Compound & Symmetry & Theory & Estimated band gap [eV] \\
\hline
YNaTeSe & R3m & ML-DFT-HSE06 & 1.92 \\
AuCaO$_2$ & C2/m & an ML model of an optimally tuned hybrid with spin-orbit coupling & 2.84 \\
RhSc$_3$S$_6$ & C2/c & ML-DFT-HSE06 & 1.73 \\
cubic Mn$_7$BiO$_{12}$ & - & ML-DFT-HSE06 & 0.00 \\